ML estimates for real and hypothetical materials (not calculations).

With an ML model of a dielectric-dependent hybrid with spin–orbit coupling, we obtain for the β-(InxGa1−x)2O3 (x = 0.25)/β-Al0.25In0.25Ga1.5O3 heterojunction on β-Al1.25In0.25Ga0.5O3(−201) (remark: this method failed a lab check) a valence band offset ΔEv (positive if lower in the second layer) of 0.2 eV.
With ML-r2SCAN with HSE06's shift, we obtain for a-Hf0.75La0.22W0.03OxNy (N/(N+O) = 0.5) (remark: a learned potential made the glass; this method failed a lab check) an estimated Tauc gap energy ET of 3.2 eV.
Calculations on Zn4B3Ir2Pt12Au6 in Pca21 with ML-r²SCAN yield a bulk modulus B of 207 GPa.
Calculations on the MgGe2Se5 (100) surface in P-1, triclinic with ML-r²SCAN yield a surface energy of 0.1 J/m2.
Calculations on the LiCdAlP2 (100) surface in I212121, orthorhombic (from the bulk band edges) with ML-HSE06 yield an ionization potential of 5.4 eV.
Calculations on the Mo_Zr + Zr_Mo antisite pair in Zr9Mo4Ru in P63/mmc, hexagonal (charge: 0) with ML-r²SCAN yield an energy cost of swapping two nearby atoms of 1.2 eV.
With ML-r²SCAN, we obtain for a crystalline Nb3ZrN4/a-ZrO2 gate stack (remark: a learned potential made the glass) a work per unit area to separate the interface without relaxation of 2.3 J/m2.
Calculations on the cubic KZnF3 (100)/rhombohedral CaCN2 (01-12) heterojunction with ML-r2SCAN+rVV10 with HSE06 band edges yield a valence band offset ΔEv (positive if lower in the substrate) of -2.8 eV.
With ML-r²SCAN, we obtain for Sr2Ca3SnIr in Immm, orthorhombic a Drude plasma energy ħΩ_p of 2.3 eV.
Calculations on Pd(001) on Zr-ended CaZrO3(010) (orthorhombic perovskite structure) with ML-r2SCAN+rVV10 with HSE06 band edges yield an electron injection barrier of 2.9 eV.
With ML-r2SCAN+U, we obtain for Mg19Al2V6O28 in R3, rhombohedral a bulk modulus B of 172 GPa.
Calculations on a Se-on-As antisite defect (Se_As) in As2SeO2 in P21/c, monoclinic with ML-DD-RSH-CAM (remark: further charges may be stable) yield a (−/0) thermodynamic transition level above the valence band edge of 1.8 eV.
With ML-r²SCAN, we obtain for Sc76Hf24 metallic glass (remark: a learned potential made the glass) a density of 5.5 g/cm³.
With ML-r2SCAN+rVV10, we obtain for a two-layer Ni2AsSe2 slab (remark: this method failed a lab check) a work of separation W_sep of 0.41 J/m2.
With ML-r²SCAN, we obtain for Na5OsO5 in C2/m, monoclinic an estimated band gap of 1.1 eV.
Calculations on a two-layer Ta2Te slab with ML-r2SCAN+rVV10 (remark: this method failed a lab check) yield a work of separation W_sep of 0.52 J/m2.
With ML-r2SCAN+rVV10, we obtain for Ti2GaNi3Te40Pt15 in Ima2, orthorhombic a bulk modulus B of 57 GPa.
Calculations on the (101) surface of TmPtAs in P4bm with ML-r²SCAN yield a work function Φ of 3.9 eV.
Calculations on Ti4SrN2 in Cmcm, orthorhombic with ML-r2SCAN, from the Fermi surface yield a direction-averaged plasma frequency of 2.7 eV.
Calculations on the Zr2MoGa (100) surface in P4/mmm, tetragonal with ML-r²SCAN yield a surface energy of 2.1 J/m2.
With ML-HSE06, we obtain for the Ba2InUS6 (100) surface in P21/c, monoclinic (from the bulk band edges) an ionization potential of 6.3 eV.
With ML-HSE06, we obtain for a Ca-on-Cu antisite defect (Ca_Cu) in CaCuSe in P63/mmc, hexagonal (remark: further charges may be stable) a (0/+) thermodynamic transition level above the valence band edge of 1.1 eV.
With ML-r²SCAN, we obtain for Fe69B25Zr6 metallic glass (remark: a learned potential made the glass; the modulus is about 15% above a fully relaxed glass's) a tensile modulus of 177 GPa.
With ML-r2SCAN+rVV10, we obtain for Y2Zr2TiAs3Rh in P-3m1, trigonal a ΔHf of -1.2 eV per atom.